Within ML-r2SCAN, AuLa deposited on a-HfO₂ (remark: a learned potential made the glass) is found to have an ideal work of separation with unrelaxed surfaces of 2.73 J m-2.
Within ML-r2SCAN, largely disordered Pt3Hf on amorphous HfO2 with 4.5 O/nm² between them (remark: a learned potential made the glass) is found to have an ideal work of separation with unrelaxed surfaces of 4.17 J m-2.
Within ML-r2SCAN, In3Zr on amorphous Al2O3 with 2 O/nm² between them (remark: a learned potential made the glass) is found to have an ideal work of separation with unrelaxed surfaces of 1.56 J m-2.
Within ML-r2SCAN, crystalline RhC deposited on a-ZrO₂ (remark: a learned potential made the glass) is found to have an ideal work of separation with unrelaxed surfaces of 1.91 J m-2.